Pd3 Ta1 Ti8 (P4/mmm)
functional: ML-DFT (r2SCAN)
remark: probably metallic, and in good metals electrons carry most of the heat
minimum lattice thermal conductivity: 0.94 W/m-K

Ca2 Ge1 S3 (Immm)
functional: ML-r²SCAN+rVV10
minimum lattice thermal conductivity: 0.94 W/m-K

Ba1 Mg5 Se6 (I-4)
functional: ML-DFT (r2SCAN)
minimum lattice thermal conductivity: 0.481 W/m-K

Bi1 Pd6 Se1 (R-3m)
functional: ML-DFT (r2SCAN)
remark: probably metallic, and in good metals electrons carry most of the heat
minimum lattice thermal conductivity: 0.535 W/m-K

Ge1 In1 Pd5 (P4/mmm)
functional: ML-DFT (r2SCAN)
remark: probably metallic, and in good metals electrons carry most of the heat
minimum lattice thermal conductivity: 0.812 W/m-K

Ni1 Y3 Zn2 (P1)
functional: ML-DFT (r2SCAN)
remark: probably metallic, and in good metals electrons carry most of the heat
minimum lattice thermal conductivity: 0.593 W/m-K

Ba2InSn3 (P42/m)
functional: ML-DFT (r2SCAN)
remark: probably metallic, and in good metals electrons carry most of the heat
minimum lattice thermal conductivity: 0.343 W/m-K

As2 O1 Y3 (Immm)
functional: ML-DFT (r2SCAN)
remark: probably metallic, and in good metals electrons carry most of the heat
minimum lattice thermal conductivity: 0.87 W/m-K

C7H6CoO4 (C2/c)
functional: ML-r²SCAN+rVV10
minimum lattice thermal conductivity: 1.26 W/m-K

MgCuIn (Pnma)
functional: ML-DFT (r2SCAN)
remark: probably metallic, and in good metals electrons carry most of the heat
minimum lattice thermal conductivity: 0.673 W/m-K

Ba2 O10 Ru3 (P-1)
functional: ML-DFT (r2SCAN)
minimum lattice thermal conductivity: 0.91 W/m-K

Bi1 Cu1 Hg1 (P63/mmc)
functional: ML-r²SCAN+rVV10
remark: probably metallic, and in good metals electrons carry most of the heat
minimum lattice thermal conductivity: 0.329 W/m-K

Ag1 Fe1 Sn1 (P-62m)
functional: ML-DFT (r2SCAN)
remark: probably metallic, and in good metals electrons carry most of the heat
minimum lattice thermal conductivity: 0.615 W/m-K

C1 Ca3 Pb1 (Pm-3m)
functional: ML-DFT (r2SCAN)
remark: probably metallic, and in good metals electrons carry most of the heat
minimum lattice thermal conductivity: 0.646 W/m-K

Cu2 Nb1 O8 Sm1 Sr2 (I4/mcm)
functional: ML-DFT (r2SCAN)
minimum lattice thermal conductivity: 1.38 W/m-K

SrIrSb2 (Cmcm)
functional: ML-r²SCAN+rVV10
remark: probably metallic, and in good metals electrons carry most of the heat
minimum lattice thermal conductivity: 0.461 W/m-K

Ga1 Ni3 (P4/mmm)
functional: ML-DFT (r2SCAN)
remark: probably metallic, and in good metals electrons carry most of the heat
minimum lattice thermal conductivity: 1.36 W/m-K

HoPt2In (P63/mmc)
functional: ML-DFT (r2SCAN)
remark: probably metallic, and in good metals electrons carry most of the heat
minimum lattice thermal conductivity: 0.542 W/m-K

P1 S2 Sc3 (Immm)
functional: ML-DFT (r2SCAN)
remark: probably metallic, and in good metals electrons carry most of the heat
minimum lattice thermal conductivity: 1.31 W/m-K

Ga3 Mg2 Pt1 (R-3m)
functional: ML-DFT (r2SCAN)
remark: probably metallic, and in good metals electrons carry most of the heat
minimum lattice thermal conductivity: 0.802 W/m-K

Cl7 Cs3 Mg2 (I4/mmm)
functional: ML-r²SCAN+rVV10
minimum lattice thermal conductivity: 0.439 W/m-K

O10 Sr4 Zr3 (I4/mmm)
functional: ML-DFT (r2SCAN)
minimum lattice thermal conductivity: 1.39 W/m-K

Ag1 Fe1 Ge2 Pd1 (Amm2)
functional: ML-DFT (r2SCAN)
remark: probably metallic, and in good metals electrons carry most of the heat
minimum lattice thermal conductivity: 0.734 W/m-K

Bi3 Ni20 P6 (Fm-3m)
functional: ML-DFT (r2SCAN)
remark: probably metallic, and in good metals electrons carry most of the heat
minimum lattice thermal conductivity: 1.01 W/m-K

Cr1 Ni4 (P63/mcm)
functional: ML-DFT (r2SCAN)
remark: probably metallic, and in good metals electrons carry most of the heat
minimum lattice thermal conductivity: 1.41 W/m-K

Ag2 Ni3 Os5 Ta5 (Cmcm)
functional: ML-DFT (r2SCAN)
remark: probably metallic, and in good metals electrons carry most of the heat
minimum lattice thermal conductivity: 0.88 W/m-K

CuGaTeS (R3m)
functional: ML-r²SCAN+rVV10
remark: probably metallic, and in good metals electrons carry most of the heat
minimum lattice thermal conductivity: 0.594 W/m-K

strontium aluminosilicate (SrAl2Si2O8) (P-3)
functional: ML-DFT (r2SCAN)
minimum lattice thermal conductivity: 1.42 W/m-K

Au1 Fe1 In2 Te4 (I-42m)
functional: ML-r²SCAN+rVV10
minimum lattice thermal conductivity: 0.305 W/m-K

Co1 Sc2 Si4 V3 (P3m1)
functional: ML-DFT (r2SCAN)
remark: probably metallic, and in good metals electrons carry most of the heat
minimum lattice thermal conductivity: 1.56 W/m-K

TlCl (P63mc)
functional: ML-DFT (r2SCAN)
minimum lattice thermal conductivity: 0.227 W/m-K

AuZn3 (P63/mmc)
functional: ML-DFT (r2SCAN)
remark: probably metallic, and in good metals electrons carry most of the heat
minimum lattice thermal conductivity: 0.713 W/m-K